Rough figures, taken from calculations and perturbed at random

At the approximate HSE level, a nearest-neighbor C_O–N_O pair in m-hafnium oxide (remark: a level of C_O–N_O may be missing) shows a binding energy Eb (C_O^{4+} + N_O^{-} -> (C_O–N_O)^{3+}, positive if bound) of 3.3 eV. According to approximate HSE, Si on Ga's site next to interstitial F in wurtzite GaN (space group P63mc) (remark: Si_Ga–F_i(+2) can rearrange into a lower defect) has a transition level ε(2+/0) measured from the VBM of -0.11 eV. According to approximate HSE, a nearest-neighbor Hf_Al–N_O pair in corundum (alumina) has a binding energy Eb (Hf_Al^{-} + N_O^{-} -> (Hf_Al–N_O)^{2-}, positive if bound) of 0.02 eV.